These calculated values have been blurred a little, so none is exact

| Formula | Space group | Case | Functional | Remark | Result |
|---|---|---|---|---|---|
| monoclinic HfO2 | P21/c | S_O substitutional defect directly beside substitutional Ta on the Hf site | approximate HSE06 | the host may rearrange around S_O–Ta_Hf(+7); S_O–Ta_Hf(+7) may not be converged; the host may rearrange around S_O(+6); S_O(+6) may not be converged; a level of S_O–Ta_Hf may be missing | energy lowering upon pairing, S_O(+6) + Ta_Hf(+1) → S_O–Ta_Hf(+7) -1.1 eV |
| β-Ga2O3 | - | Be_Ga-C_O complex | approximate HSE06 | - | pair binding energy for a Fermi level at the conduction band's bottom -1.54 eV |
| monoclinic ZrO2 | - | N_O-Y_Zr pair | approximate HSE06 | - | pair binding energy at total charge +3 1.21 eV |